Q: What does ML-r2SCAN+rVV10 give for amorphous Ge0.47Se0.47Te0.06 (remark: a learned potential made the glass)?
A: The formation energy is -0.11 eV/atom.

Q: What does ML-r2SCAN+rVV10 give for amorphous Si77N16C7 at 2.216 g/cm³ (remark: a learned potential made the glass)?
A: The formation energy is 0.03 eV/atom.

Task: estimate the ML-r2SCAN+rVV10 result for amorphous Si0.7La0.21B0.09O1.85 (remark: a learned potential made the glass).
Answer: formation energy -3.11 eV/atom

Task: estimate the ML-r2SCAN+rVV10 result for amorphous As37Se34Si29 (remark: a learned potential made the glass).
Answer: formation energy -0.13 eV/atom